Formula  Space group  Theory  Formation energy [eV per atom]
barium plutonium zirconium oxide (Ba$_{3}$PuZr$_{2}$O$_{9}$)  P$\bar{3}$m1  ML-r²SCAN+rVV10  -3.57
ordered Sr$_{0.5}$Ca$_{0.5}$  R$\bar{3}$  ML-DFT (r2SCAN)  0.02